Estimated by a model fitted to DFT

ML-r2SCAN gives diffusing Re interstitials with charge +2 in θ-Al2O3 a migration barrier of 1.26 eV.